Surrogate-model predictions for possibly hypothetical materials (not simulated directly):

Calculations on glassy silicon boron aluminum phosphorus oxide (Si0.53B0.22Al0.12P0.13O1.895) with ML-r2SCAN with HSE06's shift (remark: a learned potential made the glass; this method failed a lab check) yield a predicted Tauc bandgap Eg of 7.68 eV. With ML-r2SCAN with HSE06's shift, we obtain for glassy Se-Te-Ge (23 at.% Te and 4 at.% Ge, balance Se) (remark: a learned potential made the glass; this method failed a lab check) a predicted Tauc bandgap Eg of 1.02 eV. Calculations on glassy silicon boron oxide (Si0.69B0.31O1.845) with ML-r2SCAN with HSE06's shift (remark: a learned potential made the glass; this method failed a lab check) yield a predicted Tauc bandgap Eg of 8.22 eV. Calculations on glassy lanthanum silicon oxide (La0.73Si0.27O1.635) with ML-r2SCAN with HSE06's shift (remark: a learned potential made the glass; this method failed a lab check) yield a predicted Tauc bandgap Eg of 5.51 eV.